Machine-learning estimates, not calculations

η′-Cu$_{6}$Sn$_{5}$(001) with a cubic ZrN(100) overlayer | ML-r2SCAN+rVV10 | ideal work of separation: 1.74 J/m²
Cu(111) on top of KBr(001) (rock salt type) | ML-r2SCAN+rVV10 (remark: this method failed a lab check: a work of adhesion's change between two substrates) | ideal work of separation: 0.41 J/m²
cubic KCl(100) with a rhombohedral PdCoO$_{2}$(01-15) overlayer | ML-r2SCAN+rVV10 (remark: this method failed a lab check: work of separation) | ideal work of separation: 0.57 J/m²
orthorhombic Ca$_{2}$SnO$_{4}$(010) with a cubic RuAl(111) overlayer | ML-r2SCAN+rVV10 (remark: this method failed a lab check: work of separation) | ideal work of separation: 2.59 J/m²